## YNpO4 in P2/c, O migration by the vacancy mechanism, charge: -2, path: the easiest
ML-r2SCAN on a learned potential's paths results
diffusion barrier: 0.6 eV